Neural-network predictions for possibly hypothetical materials:

We ran ML-r²SCAN+rVV10 on HgCdBr3 (C2/m) and found that its hole effective mass mp* is 1.72 mₑ. We ran ML-r2SCAN on the Ca-Ta-Pd-W compound Ca2TaPd3W (P31m) and found that its E_f is -0.26 eV atom⁻¹. We ran ML-r2SCAN on the zirconium oxide Zr2O3 (P2_1/m) and found that its predicted band gap is 0.00 eV. When the (0001) surface of iridium sulfide Ir2S3 (R-3m) is calculated with an ML model of the study of adsorption in HSE06+D4 (starting from r²SCAN's structures), the energy of adsorption of hydrogen from D4-corrected HSE06 is 0.68 eV. We ran ML-r2SCAN on amorphous Ta83Ge17 oxide (remark: a learned potential made the glass) and found that its static dielectric constant is 16.3. We ran ML-r2SCAN on the niobium manganese tin carbide Nb2Mn4Sn3C3 (C2/c) and found that its unscreened plasma frequency is 2.49 eV. When the (331) surface of zirconium platinum nitride Zr4Pt2N (Fd-3m) is calculated with an ML model of the study of adsorption in HSE06+D4 (starting from r²SCAN's structures), the energy of adsorption of hydrogen from D4-corrected HSE06 is -1.26 eV. We ran ML-r²SCAN+rVV10 on the lanthanum gallium arsenide La3GaAs (P4/mmm) and found that its predicted band gap is 0.00 eV. We ran ML-r²SCAN+U and HSE06 on the hafnium aluminum iron fluoride HfAl2Fe3F18 (P1) and found that its electronic part of the relative permittivity (εel) is 2.18. We ran ML-r²SCAN with HSE06's shift on glassy Ta0.42Ti0.36Al0.22O2.1 (remark: a learned potential made the glass; this method failed a lab check) and found that its predicted band gap energy by the Tauc method is 4.32 eV. When the barium aluminum telluride Ba2Al2Te5 (C2) is calculated with ML-r²SCAN+rVV10, the hole effective mass mp* is 0.84 mₑ. When the TaN(11-20) [P-6m2]/hexagonal ZrTe(10-11) interface is calculated with ML-r²SCAN+rVV10 (remark: this method failed a lab check), the interfacial work of separation is 3.31 J/m². We ran ML-r2SCAN on Pd2MnGa (P4/mmm) and found that its modulus of rigidity is 48.0 GPa. When BaCr2In2HgF12 (P-1) is calculated with ML-r²SCAN+U, the electron effective mass is 1.23 mₑ. We ran ML-RPBE on the (001) surface of Ti-Mg-Rh compound Ti3Mg2Rh (P4/mmm) and found that its RPBE adsorption energy of CO is -2.22 eV. We ran an ML model of a dielectric-dependent hybrid + SOC on the junction between BaxPb1−xTiO3 (x = 0.5) and LaScxY1−xO3 (x = 0.75), strained to LaInO3 (001) (remark: this method failed a lab check) and found that its ΔEc (second layer relative to the first layer) is 2.97 eV. When Ni with N in solid solution (900 K) is calculated with ML-r2SCAN, the free energy change per solute atom on segregation from the bulk to grain boundaries is -0.79 eV. We ran ML-r2SCAN on CsNa3I3Br (C2) and found that its r2SCAN electronic dielectric constant is 2.79. We ran an ML model of a dielectric-dependent hybrid + SOC on the junction between SrZrO3 and SrxPb1−xSnO3 (x = 0.5), strained to SrSn0.5Ti0.5O3 (001) (remark: this method failed a lab check) and found that its ΔEv (first layer relative to the second layer) is -0.96 eV. We ran ML-r²SCAN+rVV10 with HSE06 band edges on the orthorhombic SrSi6N8(010)/cubic Ge(100) heterojunction, coincidence cell 2 and found that its ΔEv (film relative to the substrate) is -2.15 eV. When the a-BS1.09N0.27/GaN heterojunction is calculated with ML-r²SCAN with hybrid band edges (remark: a learned potential made the glass; this method failed a lab check), the ΔEc (insulator relative to the semiconductor) is 2.50 eV. We ran ML-PBEsol+U on the rubidium iron oxide Rb3FeO3 (P-1) and found that its electronic part of the relative permittivity (εel) is 3.42. We ran ML-r²SCAN+rVV10 on C10H11CrNO2 (P2_1/m) and found that its electron effective mass is 8.4 mₑ. When the indium–lanthanum anti-site defect pair in La-In compound LaIn4 (I4/mmm) (charge: 0) is calculated with ML-r2SCAN, the antisite pair formation energy (nearby sites) is 1.82 eV. We ran ML-r2SCAN on the Ba-Pd-Ag compound Ba8Pd5Ag (I-4) and found that its unscreened plasma frequency is 1.91 eV. We ran ML-r2SCAN on amorphous Sb39S61 (remark: a learned potential made the glass) and found that its static dielectric constant is 19.8. When a Sc3SbS2(11-26) slab (R-3m) is calculated with ML-r²SCAN+rVV10, the surface energy is 1.04 J/m². We ran ML-r²SCAN+rVV10 on BaIn2SnBi2 (Pmc21) and found that its modulus of rigidity is 11.0 GPa. We ran ML-r2SCAN on the silicon–indium anti-site defect pair in indium silicide In4Si (P-43m) (charge: 0) and found that its antisite pair formation energy (nearby sites) is 0.55 eV. When the (101) surface of Ti-Zn-In-Sn compound Ti4Zn2InSn (P1) is calculated with ML-r²SCAN+rVV10, the E_vac − EF is 4.19 eV. We ran ML-r²SCAN+rVV10 on the gold indium aluminum sulfide Au2InAlS4 (I-42m) and found that its E_f is -0.53 eV atom⁻¹. We ran ML-r²SCAN+rVV10 on amorphous Si28Sn27Ag25Al20 oxide (remark: a learned potential made the glass) and found that its Young's modulus is 88 GPa.